Mn19Nb2Al15V3Pd21 (P1)
functional: ML-DFT-r2SCAN
bulk modulus: 131 GPa

CrSiSe3 (R-3, No. 148), As substitutional on Se (As_Se)
functional: ML-r2SCAN+rVV10 with HSE06 band edges
remark: further charges may be stable
transition level above valence band (0/-1): 0.81 eV

InAsSb (6.25% Sb)–AlAsSb (62.5% Sb) heterointerface, pseudomorphic on GaSb(001)
functional: ML-HSE06 + spin-orbit coupling
remark: this method failed a lab check
electron barrier from the first layer into the second: 1.15 eV

SrLuCuS3 (Cmcm), (011) surface, from the bulk band edges
functional: ML-DFT-r2SCAN
ionization potential: 5.55 eV

Lu2Co15Ru2 (R-3m, No. 166)
functional: ML-DFT-r2SCAN
formation energy: -0.07 eV/atom

Lu2Hf2O7 (C2/m, No. 12)
functional: ML-DFT-r2SCAN
electronic permittivity: 3.46

LaFe2SiB (I4mm, No. 107)
functional: ML-DFT-r2SCAN
resistivity at 300 K: 48 μΩ cm

InAl2P3 (Cc, No. 9), vanadium substitutional on In
functional: ML-DD-RSH-CAM
remark: further charges may be stable
transition level above valence band (0/-1): 1.82 eV